Learned estimates of DFT results for possibly hypothetical materials (not simulated directly).

At the ML-r²SCAN level, Mg3POTe3 [Cm] shows a maximum e_31,f of 0.41 C/m2.
At the ML-r2SCAN+rVV10 level, Ba5In2Bi6 [Pbam] shows a lowest plasmon energy of 10.3 eV.
According to ML-r²SCAN, Y2Pt6P [C2/m] has a ρλ along the worst axis of 24.2 ×10⁻¹⁶ Ω m².
According to ML-r²SCAN, Ga4FeW [P-6m2] has a relative change in magnetic moment per unit volumetric strain, (dM/M)/(dV/V) of 1.89.